formula; symmetry; case; method; remark; result
Ca3Au8Si3; Pnnm, no. 58; Au–Si antisite pair, charge: 0; ML-r2SCAN meta-GGA; -; site-exchange energy for two neighboring atoms 0.37 eV
P21/m HfTe3(001) on P4/nmm TmTeCl(001); -; -; ML-r2SCAN+rVV10; this method failed a lab check; work of separation 0.27 J/m2